# Output of a DFT surrogate for real and hypothetical materials (not calculations)

Within ML-DD-RSH-CAM, a vacancy on the O sublattice (VO) in Cd4Ni3O10 in P21/c, No. 14 (remark: further charges may be stable) is found to have an E(0/−) - E_VBM of 1.64 eV.